{"formula": "Sr2WO4(TeO3)2", "sg": "C2/c, monoclinic", "case": "at T = 300 K", "xc": "ML-r2SCAN+rVV10", "κ-weighted median phonon speed [km/s]": 2.2}
{"formula": "Ni2MnHfO6", "sg": "R3, rhombohedral", "case": "at T = 300 K", "xc": "ML-r2SCAN+U", "κ-weighted median phonon speed [km/s]": 3.4}